Estimates, from a fitted model

ML-estimated band gap [eV]
Ag0.8Cu0.2I 2.81
KTa2.92Nb0.08Se2O12 3.91
ZnCs2Se2 3.50
Ti3Na8Ca2O12 4.54
Mg3LiAsCl4 3.81
Mn2CeO5 1.64
Mo2Ir2Nd2O13 1.16
Sn0.92In0.08S 1.09
BaLi2O3 3.56
Zn0.55S0.89Ga0.45Sb0.11 2.26
TbRb3Cl6 6.39
In2Li2GeO6 4.15
rhombohedral Fe2O2.85F0.15 [R-3c] 2.20
Cu1.85Bi0.15O 2.15
tetragonal Bi0.95Y0.05VO4 [I41/amd] 2.70
TiBaN2 1.64